Sr2BiN2 (space group P4/mbm)
functional: ML-r²SCAN
shear modulus: 23.0 GPa